SnMoNiO₄ (Imma) | ML-r²SCAN+U | splitting between the top valence band and the next same-spin band: 0.025 eV
Ti₃MnCuNi₁₀O₁₉ (I4̄) | ML-r²SCAN+U | splitting between the top valence band and the next same-spin band: 0.080 eV
Rb₂OsCl₆ (I4/mmm) | ML-r²SCAN+rVV10 | splitting between the top valence band and the next same-spin band: 0.667 eV
Rb₄SrMnRuCl₁₂ (C2) | ML-r²SCAN+rVV10 | splitting between the top valence band and the next same-spin band: 0.215 eV
C₁₄H₈Cu₂N₁₄ (P2₁/c) | ML-r²SCAN+rVV10 | splitting between the top valence band and the next same-spin band: 0.001 eV
Ba₂WMoO₆ (P3̄m1) | ML-r²SCAN+U | splitting between the top valence band and the next same-spin band: 0.323 eV
SrNiTeO₆ (Pca2₁) | ML-r²SCAN+U | splitting between the top valence band and the next same-spin band: 0.005 eV
Fe(H₃PO₄)₂(H₂PO₄)₂ (P1̄) | ML-r²SCAN+U+rVV10 | splitting between the top valence band and the next same-spin band: 1.620 eV
Te9H4CoBr2O4 (P21/c) | ML-r²SCAN+rVV10 | splitting between the top valence band and the next same-spin band: 0.007 eV
NiAlF₄ (Cmmm) | ML-r²SCAN+U | splitting between the top valence band and the next same-spin band: 1.079 eV
K₃Zn₂MnF₉ (P1̄) | ML-r²SCAN+U | splitting between the top valence band and the next same-spin band: 0.191 eV
Sr₂La₂NiTe₂O₁₂ (R3̄) | ML-r²SCAN+U | splitting between the top valence band and the next same-spin band: 0.013 eV